- Sc₃Fe₈Ge [R3m, no. 160]: ML-r2SCAN plasma frequency 2.35 eV
- HfInB [C2/m, no. 12], boron vacancy migration, path: the easiest: ML-r²SCAN on a learned potential's paths migration barrier 2.02 eV
- Sr₂DyCu₃Pb₂S₆O₂ [Pc, no. 7], bismuth substitutional on lead (Bi_Pb): ML-r²SCAN with HSE06 band edges (remark: further charges may be stable; 4f levels left out) transition level above valence band (+1/0) 1.64 eV
- InSb/ZnₓMg₁₋ₓS (x = 0.875) heterostructure (substrate: AlAs₀.₈₇₅Sb₀.₁₂₅(001)): ML-HSE06 + SOC (remark: this method failed a lab check) electron barrier from the first layer into the second 0.47 eV